Estimated by a model fitted to DFT

When P replacing a Sb atom beside a Hf atom occupying a Ga site in GaSb-I is calculated with ML-estimated HSE06, the binding energy associated with Hf_Ga(+1) + P_Sb(0) → Hf_Ga–P_Sb(+1) is 0.12 eV.

When Hf on In's site next to In on O's site in InGaZnO4 [P2/m] (an ordered alloy) is calculated with ML-HSE06, the charge-conserving binding energy for Hf_In(+1) + In_O(+3) → Hf_In–In_O(+4) is -0.81 eV.